Machine-learning estimates, not calculations

compound & space group & system & theory & remark & result \\
\hline
cubic calcium difluoride (CaF$_2$) & Fm-3m & silicon hopping between interstitial positions, fluorite-type, 2+ charge state & estimated r²SCAN & - & migration barrier 1.52 eV \\
bixbyite diindium trioxide & - & (Mg$_{In}$–Be$_{i}$) defect complex & ML-predicted HSE & - & binding energy of the complex (positive if bound) for Mg$_{In}^{-1}$ + Be$_{i}^{+2}$ -> (Mg$_{In}$–Be$_{i}$)$^{+1}$ 1.3 eV \\
o-hafnium(IV) oxide & Pca2$_1$ & (V$_{Hf}$–Na$_{i}$) defect complex & estimated HSE & - & binding energy of the complex (positive if bound) for neutral pair from neutral constituents 6.05 eV \\
wurtzite aluminium nitride & - & (Ga$_{Al}$–Mo$_{Al}$) defect complex & surrogate HSE & shallow levels aren't counted & (0/-1) CTL above the VBM 4.65 eV \\